Rough figures, taken from calculations and perturbed at random.

The approximate r2SCAN+rVV10 with HSE06 band edges VBO (CaSb2O6 − TlErS2) for TlErS2(0001) covered by CaSb2O6(10-11) (remark: 4f levels left out) is -4.5 eV.
In the case of the Ga_Si defect at film site 8 of Si/a-Ti0.50Si0.50 interface sample 15 (coordination environment: 7 Ti, 2 Si), the segregation energy E_seg from the bulk from approximate r2SCAN (VASP, relaxed) is about -0.29 eV.
The approximate DFT-r2SCAN functional places the VBO (Al0.25Ga0.75N − GaN) for the junction between the Al0.25Ga0.75N layer and the underlying (0001)-oriented GaN at about -0.3 eV.
In the case of a substitutional C impurity at the N site complexed with a Ga interstitial (C_N–Ga_i) in wurtzite gallium mononitride (P63mc), the pair binding energy (> 0 is attractive) for neutral pair from neutral constituents from approximate DFT-HSE06 is about 3.6 eV.
Entry for B on Si's site next to F on C's site in 4H-SiC (P63mc): approximate DFT-r2SCAN minimum energy found with respect to the nearest pair for charge +2 and defect–defect distance 3.61 Å = about 2.01 eV.
If you need the pair binding energy (> 0 is attractive) for neutral pair from neutral constituents for a substitutional Ti impurity at the Si site complexed with a C interstitial (Ti_Si–C_i) in 4H-carborundum, approximate DFT-HSE06 gives about 1.62 eV.
Checked the approximate DFT-r2SCAN (-3/-1) thermodynamic transition level above the valence band edge for a substitutional Y impurity at the Al site complexed with a N interstitial (Y_Al–N_i) in wurtzite aluminium nitride and got about 3.9 eV.
The approximate DFT-r2SCAN data give the activation energy of diffusion for vacancy-mediated Ni diffusion on the Ag sublattice in fcc metallic silver as about 2.00 eV.
For a substitutional Mg impurity at the Si site complexed with a substitutional O impurity at the C site (Mg_Si–O_C) in 4H-carborundum (P63mc), we find the approximate DFT-HSE06 pair binding energy (> 0 is attractive) for EF = Ev + Eg/2 to be about 3.36 eV.
The predicted CBO (LaOCl − MoS2) for a vertical LaOCl/MoS2 heterostructure of monolayers, using approximate r2SCAN+rVV10 with HSE06 band edges, is about 2.4 eV.
The (+2/+4) thermodynamic transition level above the valence band edge for a substitutional C impurity at the O site complexed with a substitutional C impurity at the O site (C_O–C_O) in monoclinic gallium sesquioxide (remark: C_O–C_O(+4) may not be converged; the host may rearrange around C_O–C_O(+4)), according to approximate PBE0, is 2.13 eV.
